Predictions of a model fitted to DFT for possibly hypothetical materials (not first-principles results).

compound  theory  remark  electron barrier [eV]
Nb$_{2}$Se$_{3}$/AlGaN$_{2}$(0001) stack  ML-r2SCAN with HSE06 band edges  this method failed a lab check  0.93